Rough figures, taken from calculations and perturbed at random.

Result for the Mn_Ga-O_N complex in GaN, approximate HSE06 level, binding energy of the complex (Mn_Ga (q = +1) + O_N (q = +1) -> (Mn_Ga–O_N) (q = +2), positive means attraction): about -0.1 eV.
The approximate HSE06 functional places the binding energy of the complex (Fermi level at the host's own trapped hole's level, positive means attraction) for the C_O-Ta_Hf complex in polar orthorhombic HfO2 (No. 29) (remark: C_O–Ta_Hf(+7) may not be converged; the host may rearrange around C_O(+6); C_O(+6) may not be converged) at about -1.64 eV.
The approximate PBE0 data give the binding energy of the complex (Ti_Ga (q = +1) + Zn_Ga (q = +1) -> (Ti_Ga–Zn_Ga) (q = +2), positive means attraction) for the Ti_Ga-Zn_Ga complex in β-Ga2O3 (No. 12) as -1.1 eV.
Result for the Mn_Ga-Ga_i complex in GaN (remark: Mn_Ga–Ga_i(+1) has rearranged away from the named sites), approximate r²SCAN level, binding energy of the complex (Mn_Ga (q = -1) + Ga_i (q = +2) -> (Mn_Ga–Ga_i) (q = +1), positive means attraction): about 3.34 eV.
We report the approximate HSE06 binding energy of the complex (C_B (q = +1) + Mg_B (q = 0) -> (C_B–Mg_B) (q = +1), positive means attraction) for the C_B-Mg_B complex in h-BN (No. 194) as 1.53 eV.
Approximate r²SCAN predicts the binding energy of the complex (La_Hf (q = -1) + Nb_Hf (q = -1) -> (La_Hf–Nb_Hf) (q = -2), positive means attraction) for La on Hf's site next to Nb on Hf's site in monoclinic HfO2 (P21/c) to be about -0.16 eV.
Note on the Mg_Ga-Mg_Ga complex in GaN: binding energy of the complex (Mg_Ga (q = -1) + Mg_Ga (q = -1) -> (Mg_Ga–Mg_Ga) (q = -2), positive means attraction) with approximate HSE06 is -0.49 eV.
